monoclinic Sc3Ni7 [C2/m, #12] by ML-r2SCAN -> plasma frequency 2.85 eV
SrFeO3 [R-3c] by ML-r2SCAN -> plasma frequency 3.08 eV